formula, symmetry, theory, imaginary part of the dielectric constant due to interband transitions at 1 eV
Ba4Ca2Y6Ag2Au, I4/mmm, ML-r²SCAN, 29.6
tetragonal Mn25TaScTh6Ca, No. 119, ML-r²SCAN, 47.2
monoclinic AuPd4S, No. 15, ML-r²SCAN+rVV10, 35.7
tetragonal W2Mo5Ag3Y12, No. 87, ML-r²SCAN, 38.6
orthorhombic Au5Pd6As, No. 65, ML-r²SCAN, 43.4
orthorhombic Ti3CdTePd9, No. 36, ML-r²SCAN, 37.3
orthorhombic Sn2Ga9Ca3, No. 71, ML-r²SCAN, 46.8
Zn6Ni9Mo2C3, P-6, ML-r²SCAN, 39.6
tetragonal Sn2Pd9Zr, No. 123, ML-r²SCAN, 42.9
tetragonal PtMoNb14, No. 123, ML-r²SCAN, 45.2
Bi3Sb3Au4, R-3c, ML-r²SCAN+rVV10, 69
WZnIr2, Ama2, ML-r²SCAN, 28.6
tetragonal Ir4CaSb2, No. 136, ML-r²SCAN, 23.3
YZnGa3, I4mm, ML-r²SCAN, 44.8
tetragonal Al4MgBa5, No. 123, ML-r²SCAN, 23.9
orthorhombic NiZn5La2, No. 63, ML-r²SCAN, 48.7